Within ML-r2SCAN+rVV10, As2BaEuHg in Cmc21 is found to have a plasma frequency of 0.5 eV. Within ML-r2SCAN, the (3 3 2) surface plane of B3Be3Li4 in Im-3m is found to have a work function of 2.9 eV. Within ML-r2SCAN+rVV10, amorphous Zr38Al33Hf29 oxynitride with 50% N (remark: a learned potential made the glass) is found to have a density of 6.4 g/cm³. CuAu(101) on delafossite-structured PtCoO2(11−20) was studied in ML-r2SCAN+rVV10 (remark: this method failed a lab check), where its work of separation equals 2.0 J/m². Within ML-r2SCAN+rVV10 with HSE06 band edges, Fd-3m LuRh2(110) on R3m Sb2TeSe2(0001) (remark: this method failed a lab check) is found to have an electron barrier of 0.0 eV. Ga0.66Al0.27Zr0.07O1.53 glass was studied in ML-r2SCAN (remark: a learned potential made the glass), where its static dielectric constant equals 11. Within ML-r2SCAN with hybrid band edges, amorphous Hf0.7Sm0.3O1.85 on GaN (remark: a learned potential made the glass; this method failed a lab check; 4f levels left out) is found to have an electron barrier of 1.8 eV. Within ML-r2SCAN+rVV10, a neutral S vacancy in CsCuFe2Se3S in Imm2 (S-rich) is found to have a formation energy of 2.9 eV. NaBiS2 in Fd-3m was studied in ML-HSEsol, where its electronic permittivity equals 7.6. bilayer ZnRh2Se4 was studied in ML-r2SCAN+rVV10 (remark: this method failed a lab check), where its work of separation equals 0.41 J/m². Within ML-r2SCAN+rVV10, Br8GeSb in P42/nnm is found to have a formation energy of -0.5 eV per atom. Within ML-r2SCAN, neutral Va_Mg in Ag2BaMg4 in P42/mnm (Mg-rich limit) is found to have a formation energy of 1.0 eV. Hf5Ti5Sb6Au2 in P63/mcm was studied in ML-r2SCAN, where its shear modulus equals 53 GPa. Cr_i in CuInSSe in Cc (growth conditions giving the lowest defect formation energy) was studied in ML-r2SCAN with HSE06 band edges (remark: further charges may be stable), where its formation energy with Fermi level in mid gap equals 2.0 eV. a Pnma IrGe(101)/P63/mmc La(0001) stack was studied in ML-r2SCAN+rVV10 (remark: this method failed a lab check), where its work of separation equals 3.5 J/m². C10H12CuN6O2Se2 in P21/c was studied in ML-HSE06, where its predicted band gap equals 3.1 eV.